Estimates, from a fitted model

# ML-estimated highest zone-center phonon frequency [cm⁻¹]; ML-estimated mean atomic volume [Å^3]; ML-estimated hardness [HV]
Pb1 Rb2 S3: 357 32.5 98
P21/c PrCuTe2: 168 26.5 182
P63/mmc Ti0.99Gd0.01: 220 17.78 175
Cs1 Mg1 Mn3 Se9 Sm1: 299 26.3 234
Dy2MnZnO6: 657 11.15 1080
F12 Pb2 Zr1: 637 13.93 182
InP0.78Sb0.22: 318 27.1 420
Br1 Te2 Zn1: 206 31.1 97
P21/c Rb3Al2Br11: 383 36.0 51
C1 Li1 N1 S1: 2142 17.72 141
K1 Rh1 Se2: 235 22.7 239
K2 Mo2 O16 S3: 1316 14.28 281
N0.9As0.1: 2321 16.19 121
aluminum monosulfide: 478 20.9 251
Ga1 Se3 Tl3: 231 28.7 88
Zn2Cr5SbS12: 411 18.55 472
Ag2 Se2: 201 22.7 51
Ca3Si2N2: 734 18.45 556
Gd0.01Dy1.99S3: 337 21.8 365
Br2 O2 Sr2 Zn1: 472 20.1 252
Cs2TiMo(CN)6: 2174 19.22 305
Ca1 Se3 Sn2: 186 26.7 129
rubidium silver bismuth chloride: 276 30.5 78
Mo1 O4 W1: 734 11.06 1416